Output of a DFT surrogate for possibly hypothetical materials

With ML-r2SCAN+rVV10 with HSE06 band edges, we obtain for a Sn(100) contact to single-layer GaS (remark: this method failed a lab check) an electron barrier of 0.67 eV. With ML-r2SCAN+U, we obtain for orthorhombic Ni3IrO5 (#63) an estimated band gap of 0.04 eV. Calculations on the (10-10) face of hexagonal YAlO3 (#185) with ML-DFT-r2SCAN yield a surface energy of 1.09 J/m². Calculations on (ZrO2)0.795(Ta2O5)0.205 glass with ML-DFT-r2SCAN (remark: a learned potential made the glass) yield a static dielectric constant of 22.4. With ML-r2SCAN and r2SCAN+rVV10, we obtain for monoclinic Tl3InBr8 (#4) a static dielectric constant of 12.2. Calculations on P2H (C2/m) with ML-DFT-r2SCAN yield an electronic permittivity by r2SCAN of 6.17. With ML-r2SCAN+rVV10, we obtain for cubic Fr2ReI6 (#212) a bulk modulus of 12.1 GPa. Calculations on P63/mmc Mg(0001) on Fm-3m Cu(100), fit 4 with ML-r2SCAN+rVV10 (remark: this method failed a lab check) yield a work of separation of 2.36 J/m². With ML-DFT-r2SCAN, we obtain for orthorhombic Ru3AlGa4 (#47) a plasma frequency of 4.62 eV. Calculations on a Ge antisite on the Sn site in rhombohedral SnGe4Te4S (#160) (at the chemical potential limit most favorable to the defect) with ML-r2SCAN with HSE06 band edges (remark: further charges may be stable) yield a formation energy with Fermi level in mid gap of -0.07 eV. Calculations on La0.9Al0.08Hf0.02O1.4N0.074 glass with ML-r2SCAN with HSE06's shift (remark: a learned potential made the glass; this method failed a lab check) yield an estimated Tauc gap of 3.78 eV. With ML-DFT-r2SCAN, we obtain for a neutral O vacancy defect in monoclinic C14H8CdN4O4 (#4) (oxygen-rich environment) a formation energy of 2.56 eV.